Estimated by a model fitted to DFT

formula, theory, remark, work of separation [J/m²]
In(101)/W2C(111) interface, ML-predicted r²SCAN+rVV10, "this method has passed no lab check, and failed one on pairs that react", 2.35
TbHg(100) on a PrCd(100) substrate, ML-predicted r²SCAN+rVV10, -, 2.59
PrB6(111) on a BaNb7O9(001) substrate, ML-predicted r²SCAN+rVV10, -, 1.04
I4/mcm Nb5Ge3(110) on I4/mcm Mo5Ge3(101), ML-predicted r²SCAN+rVV10, -, 4.02
Pd3Sn(111) on a ZrSe2(0001) substrate, ML-predicted r²SCAN+rVV10, this method failed a lab check: work of separation, 0.9
P21/c MoO2(100) on P63/mmc Mg(0001), ML-predicted r²SCAN+rVV10, -, 1.87
ZrRh3(111) on an AlF3(0001) substrate, ML-predicted r²SCAN+rVV10, this method failed a lab check: work of separation, 1.33
Cr(110) on a KGa3(112) substrate, ML-predicted r²SCAN+rVV10, this method failed a lab check: work of separation, 2.27
Zr3O(10-11) on a NbAu2(11-20) substrate, ML-predicted r²SCAN+rVV10, -, 3.62
Ni(001)/YVO4(110) interface, ML-predicted r²SCAN+rVV10, this method failed a lab check: a work of adhesion's change between two substrates, 1.42
LaPd3(111) on a V3Si(111) substrate, ML-predicted r²SCAN+rVV10, -, 3.12
VNi3(001) on a ScBO3(10-14) substrate, ML-predicted r²SCAN+rVV10, this method failed a lab check: work of separation, 1.37
P42/mnm Ti2N(111) on I4/m CsAgO(110), ML-predicted r²SCAN+rVV10, this method failed a lab check: work of separation, 2.57
Ni2B(110) on a TiSi(001) substrate, ML-predicted r²SCAN+rVV10, -, 3.76
ZrRh3(100) on a TaS2(0001) substrate, ML-predicted r²SCAN+rVV10, -, 2.66
Au(111) on BaF2(111) (fluorite structure), ML-predicted r²SCAN+rVV10, this method failed a lab check: a work of adhesion's change between two substrates, 0.46
Ba(110)/baddeleyite-structured ZrO2(−111) interface, ML-predicted r²SCAN+rVV10, this method failed a lab check: a work of adhesion's change between two substrates, 0.97
SrMg2As2(10-11) on a Sr2TiO4(110) substrate, ML-predicted r²SCAN+rVV10, -, 0.83
NiS(11-20) on a PbI2(0001) substrate, ML-predicted r²SCAN+rVV10, this method failed a lab check: work of separation, 0.27
Zr3Ge(100) on an AlInP2(001) [zincblende (100)] substrate, ML-predicted r²SCAN+rVV10, this method failed a lab check: work of separation, 2.73
KF(100) on an AlP(110) substrate, ML-predicted r²SCAN+rVV10, -, 0.63
Bi4O7(010) on a SnTe(111) substrate, ML-predicted r²SCAN+rVV10, -, 1.27
Cmcm CaAg(010) on P-62m CaAgP(10-10), ML-predicted r²SCAN+rVV10, this method failed a lab check: work of separation, 1.68
Zr3Te(110) on an YGe3(010) substrate, ML-predicted r²SCAN+rVV10, -, 4.21